# Neural-network predictions for materials that may not exist

ML-r²SCAN run on Nb₇Ca₂Sb (P-4m2) finished: plasma frequency = 3.15 eV
ML-r²SCAN run on a-Zr₄₇Y₃₆Mg₁₇ (remark: a learned potential made the glass) finished: formation energy per atom = 0.16 eV atom⁻¹
ML-PBEsol with spin–orbit coupling run on PtRu₄MoGa₂ (P-62m) finished: resistivity ρ at 300 K = 47 micro-ohm cm
ML-r2SCAN+rVV10 run on non-crystalline Ta₁₆C₈₄ (3.284 g/cm3) (remark: a learned potential made the glass) finished: formation energy per atom = 0.51 eV atom⁻¹
ML-r2SCAN+rVV10 with HSE06 band edges run on C2/m As2Te3(001) on P42/ncm AuI(001) finished: VBO (As₂Te₃ − AuI) = 0.51 eV
ML-r2SCAN with HSE06 band edges run on La₂BaO₄ (Fd-3m), N incorporated on the O sublattice (N_O) (remark: further charges may be stable) finished: (+/0) thermodynamic transition level above the valence band edge = 1.44 eV
ML-HSE run on (10-11)-oriented SmCsSe₂ surface (R-3m), from the bulk band edges (remark: 4f levels left out) finished: ionization potential = 4.53 eV
ML-r2SCAN+rVV10 run on (110)-oriented Rb₃AsTe₃ surface (P2₁/m) finished: surface energy γ = 0.24 J m⁻²
ML-HSE06 with spin–orbit coupling run on InAlN (In fraction 0.0625)–InN heterointerface grown on GaN(10−10) (remark: this method failed a lab check) finished: CBO (InN − In₀.₀₆₂₅Al₀.₉₃₇₅N) = -1.58 eV
ML-r²SCAN run on ScMn₄Ti₅ (P4/mmm), Sc–Mn antisite pair, charge: 0 finished: antisite pair formation energy (nearby sites) = 0.99 eV
ML-r²SCAN run on V₃Pd/a-Al₂O₃ (remark: a learned potential made the glass) finished: unrelaxed W_sep = 2.11 J m⁻²
ML-r²SCAN run on (101)-oriented MnY₂BaS₅ surface (I4/mcm) finished: ionization potential = 4.93 eV
ML-r2SCAN+U run on Tl2MgGeO4 (P2) finished: predicted VBM–CBM gap = 2.41 eV
ML-r2SCAN+rVV10 run on Mo₃HgSe₆ (P-3m1) (remark: without LO-TO splitting) finished: highest optical phonon frequency at Γ = 354 1/cm
ML-r²SCAN run on CoIr₄Y₂Si₃ (P-3m1) finished: plasma frequency = 2.81 eV
ML-r²SCAN run on BiFrF₆ (R-3) finished: static dielectric constant = 5.45
ML-r2SCAN+rVV10 run on single-layer SnS in contact with RuO₂(110) finished: unrelaxed work of adhesion = 1.90 J m⁻²
ML-r²SCAN run on Ga₂Ni₇Sc₃ (R-3m) finished: resistivity ρ at 300 K = 33.9 micro-ohm cm
ML-HSE run on LaSr₅Sb₆F₄₃ (Cc) finished: predicted VBM–CBM gap = 7.03 eV
ML-r²SCAN run on Ba₂Pt₄As₃Sn (P-4m2) finished: plasma frequency = 4.06 eV
ML-r2SCAN with HSE06 band edges run on AgMg2InS4 (I-42m), S vacancy, in the growth that favours it most (remark: further charges may be stable) finished: ΔHf (EF = E_VBM + Eg/2) = 2.38 eV
ML-r²SCAN run on CdRb₂H₄ (Pnma) finished: hole eff. mass = 2.56 m_0
ML-r²SCAN run on MgSiN2 (P41212) finished: bulk modulus K = 176 GPa
ML-r2SCAN+U run on Cu(NO3)2 (P21/c), (010) surface, from the bulk band edges finished: ionization potential = 8.12 eV
ML-r2SCAN+rVV10 run on HfRu(110)/α-W(100) interface (remark: this method failed a lab check) finished: work of separation = 5.02 J m⁻²
ML-r²SCAN run on TlTi3Sr6 (P-3m1) finished: resistivity ρ at 300 K = 99 micro-ohm cm
ML-r2SCAN+rVV10 with HSE06 band edges run on Pm-3m Ni3Ge(111) on R-3 MgTiO3(0001) (remark: this method failed a lab check) finished: φBn = 1.87 eV
ML-HSE run on KP3O8 (Cmmm) finished: predicted VBM–CBM gap = 6.81 eV
ML-HSE run on ordered Mg₀.₈Zn₀.₂S (P2/m), Zn vacancy (V_Zn) (remark: further charges may be stable) finished: (0/-) thermodynamic transition level above the valence band edge = 0.62 eV
ML-r2SCAN+rVV10 run on Cu(111) on SrF2(111) (fluorite structure) (remark: this method failed a lab check) finished: work of separation = 0.45 J m⁻²
ML-r2SCAN, from the Fermi surface run on Ca₃GaN₂ (P6₃/mmc) finished: ⟨ωp⟩ = 2.70 eV
ML-r2SCAN+rVV10 with HSE06 band edges run on CuPd(110) on ZnTiO3(0001) (ilmenite structure) finished: φBn = 2.31 eV